Estimates, from a fitted model

# ML-estimated highest optical mode frequency [cm-1]; ML-estimated formation enthalpy [eV/atom]; ML-estimated bulk modulus [GPa]; ML-estimated Debye temperature [K]; ML-estimated volume per atom [Å³]
BaAsF7: 702, -2.98, 39.8, 280, 14.1
BH2: 3086, 0.00, 7.0, 310, 9.8
La2In5As7: 211, -0.65, 65, 240, 26
Sr2Fe0.6808Cr0.0592Ni0.25Te0.9O6: 764, -2.35, 149, 430, 12.4
Ba2ZrGe3: 233, -0.73, 46.9, 240, 28
CsTeBO: 1666, -1.53, 14.7, 130, 31
CaAlSnH: 1104, -0.44, 42.5, 330, 21
SrLiBi: 313, -0.91, 33.7, 210, 29
Cd3I3N: 471, -0.43, 26.8, 130, 30
Ba5Ga3F19: 578, -3.70, 51, 300, 14.8
Br0.08Cl0.92: 511, -0.15, 6.9, 150, 28
Na2Re3Se6: 271, -0.60, 42.6, 180, 22
CrGeS4: 449, -0.61, 31.5, 290, 21
SbGa2: 194, -0.08, 54, 210, 23
Ni3Te5Sn6S2: 275, -0.34, 52, 190, 24
ZnFeMo3Se8: 337, -0.66, 66, 260, 20
SrZr: 168, 0.07, 28.2, 180, 35
Mo2S5: 516, -0.73, 43.1, 290, 19.4
GdCoPO: 511, -2.06, 112, 360, 15.0
Cs3YSe3: 203, -1.69, 17.6, 130, 40
CuAsTe3: 216, -0.07, 31.1, 170, 27
HfTaSe3: 249, -1.20, 55, 210, 22